crystal & symmetry & theory & predicted direct gap E_g^dir [eV] \\
\hline
KGdMnS3 & Cmcm & ML-HSE06 & 3.2 \\
Ni₃Ti₃O₆N₂ & R-3m, #166 & ML-HSE06 & 2.7 \\
Cs₂Ag(BF₄)F₂ & P1, #1 & ML-HSE06 & 5.3 \\
Cs₂KBi₂Br₉ & R-3, #148 & ML-HSE06 & 3.5 \\